Estimates, from a fitted model

Columns: ML-estimated in-plane lattice constant [angstroms]; ML-estimated modulus of rigidity [GPa]; ML-estimated average atomic volume [Å³]; ML-estimated formation enthalpy [eV/at.]
Zr0.7W0.3Al2Ge (Fm-3m) = 5.872 71 17.1 -0.44
TbAgMgP2 (P-3m1) = 4.242 42.2 21 -0.96
Gd2AlSn2 (P4/mbm) = 8.02 37.0 25 -0.71
Mn0.9Fe0.1CoGe (P63/mmc) = 4.340 63 12.7 -0.25
GdP2Rh2 (I4/mmm) = 3.992 77 15.7 -1.15
Hf5Al2C3 (R-3m) = 3.260 115 15.6 -0.86
Ba4TaC3O12 (R-3m) = 7.05 30.2 14.6 -2.71
Y2Ti2Te2O5 (I4/mmm) = 3.855 35.2 17.2 -2.92
PrFe2BiO8 (I41/amd) = 6.050 51 12.7 -1.84
Yb2Ag2Pb (P42/mnm) = 7.90 21.2 25 -0.45
Al4ZnNi (F-43m) = 7.51 54 15.2 -0.32
KZnCl3 (P63/mmc) = 7.32 8.3 26 -1.82
Na2HfF6 (P-3m1) = 5.318 24.2 13.4 -3.67
Rb1.44Mn5.3Ti2.7O16 (I4/m) = 8.95 56 12.2 -2.40
Sr2MnReO6 (Fm-3m) = 7.11 60 12.7 -2.52
Sn(Cd3Se4)2 (R-3) = 9.00 16.7 27 -0.61
Zr2Re3Si5 (P4/mnc) = 8.56 124 14.9 -0.67
HoAgF4 (I41/a) = 5.026 26.2 13.9 -3.27
TlIrF6 (R-3) = 6.77 9.7 15.5 -1.75
RbYbTe2 (R-3m) = 4.495 15.3 36 -1.50
K1.9N0.1H0.48SeCl6 (Fm-3m) = 10.82 7.1 26 -1.13
RbHgI2Cl (Pm-3m) = 6.36 7.9 39 -1.04
Bi2Y6Co (P-62m) = 8.68 30.8 27 -0.60
Li3Ca0.93Sr0.07MnN3 (R-3) = 5.856 57 11.1 -0.77
Ga0.4La0.6 (P63/mmc) = 7.46 22.2 30 -0.56
Y0.8Er0.2Fe2 (Fd-3m) = 7.76 46.3 16.5 -0.12
CuRh2Se3.44Te0.56 (P-3m1) = 6.96 25.5 19.4 -0.44
Nd1.9Ce0.1CuO4 (I4/mmm) = 3.885 69 13.4 -2.93
TiVAs (P4/nmm) = 3.627 72 15.1 -0.74
CsPrTe2 (R-3m) = 4.650 15.8 41 -1.63
Hf0.75Ta0.0741Nb0.003V0.1729C0.97 (Fm-3m) = 5.310 190 12.0 -0.95
BaMnFeBiO6 (R-3c) = 5.413 57 12.8 -2.01